Learned estimates of DFT results for materials that may not exist (not first-principles results):

MgZnIn10Pd8 (Cccm) was studied in ML-DFT-r2SCAN, where its daylight transmission at 10 nm thickness equals 25.5 %.

Within ML-DFT-r2SCAN, Zr4Co3Si4Pt (Imm2) is found to have a daylight transmission at 10 nm thickness of 22.5 %.

Within ML-DFT-r2SCAN, MoCoTi (P-62m) is found to have a daylight transmission at 10 nm thickness of 11.5 %.

Within ML-r2SCAN+rVV10, CuPo (F-43m) is found to have a daylight transmission at 10 nm thickness of 87.1 %.

Within ML-DFT-r2SCAN, YAg2Zn (Fm-3m) is found to have a daylight transmission at 10 nm thickness of 48.1 %.

AlMgGa2 (Pnma) was studied in ML-DFT-r2SCAN, where its daylight transmission at 10 nm thickness equals 8.73 %.

Within ML-DFT-r2SCAN, Sc5NCl8 (C2/m) is found to have a daylight transmission at 10 nm thickness of 67.9 %.

Within ML-DFT-r2SCAN, PdIrMn (Cmmm) is found to have a daylight transmission at 10 nm thickness of 14.6 %.

ZnCo13Ni9Pt3Rh6 (R3) was studied in ML-DFT-r2SCAN, where its daylight transmission at 10 nm thickness equals 16.5 %.

Within ML-DFT-r2SCAN, Pt2Sc (C2/m) is found to have a daylight transmission at 10 nm thickness of 19.5 %.

Zr3ScSb4 (R3) was studied in ML-DFT-r2SCAN, where its daylight transmission at 10 nm thickness equals 27.3 %.

CuCa2Si (I4/mmm) was studied in ML-DFT-r2SCAN, where its daylight transmission at 10 nm thickness equals 37.3 %.

Within ML-r2SCAN+U, NiGaO4 (I41md) is found to have a daylight transmission at 10 nm thickness of 57.4 %.

Sc2Mg5P3N2 (I4/mmm) was studied in ML-DFT-r2SCAN, where its daylight transmission at 10 nm thickness equals 56.5 %.

Within ML-DFT-r2SCAN, RhOGa2 (P4/mmm) is found to have a daylight transmission at 10 nm thickness of 45.8 %.

Sr2Cs2IrP (P-6m2) was studied in ML-DFT-r2SCAN, where its daylight transmission at 10 nm thickness equals 53.8 %.

Fe2PtSi (P3m1) was studied in ML-DFT-r2SCAN, where its daylight transmission at 10 nm thickness equals 25.6 %.

Rh2Pd (Pnma) was studied in ML-DFT-r2SCAN, where its daylight transmission at 10 nm thickness equals 12.7 %.

Within ML-DFT-r2SCAN, Ti8O3NS3 (C2/m) is found to have a daylight transmission at 10 nm thickness of 24.7 %.

Within ML-DFT-r2SCAN, Hf3Ti13V2Co3Ni3 (P63/mmc) is found to have a daylight transmission at 10 nm thickness of 18.4 %.

Sc9Mn4In2GaPt2 (Pmc21) was studied in ML-DFT-r2SCAN, where its daylight transmission at 10 nm thickness equals 31.1 %.

Within ML-DFT-r2SCAN, Y4CdIn3 (P6222) is found to have a daylight transmission at 10 nm thickness of 22.3 %.

Within ML-r2SCAN+rVV10, PtNiZnTe3 (Cmcm) is found to have a daylight transmission at 10 nm thickness of 29.5 %.

Within ML-DFT-r2SCAN, YAu2Zn4 (Cmcm) is found to have a daylight transmission at 10 nm thickness of 26.9 %.